* HfGeSe3 (Pnma), (001)-oriented surface: ML-r2SCAN+rVV10 ionization energy 5.4 eV